ML estimates for real and hypothetical materials (not calculations):

According to ML-DFT (r2SCAN), VRh/Si(110), with segregated Al has an interface energy of -0.5 J/m².
According to ML-DFT (r2SCAN), Mg5Ga2/ZnTe(110) has an interface energy of -0.1 J/m².
According to ML-DFT (r2SCAN), Y/diamond(001) has an interface energy of 2.0 J/m².
At the ML-DFT (r2SCAN) level, ReB2/Ge(110) shows an interface energy of 2.6 J/m².
According to ML-DFT (r2SCAN), ZrOs/InAs(001) has an interface energy of 0.4 J/m².
At the ML-DFT (r2SCAN) level, ZrSi/BAs(110) shows an interface energy of 0.8 J/m².
At the ML-DFT (r2SCAN) level, Sm/GaP(110) shows an interface energy of -2.9 J/m².
At the ML-DFT (r2SCAN) level, AuPb2/AlGaN2(000-1) shows an interface energy of 1.9 J/m².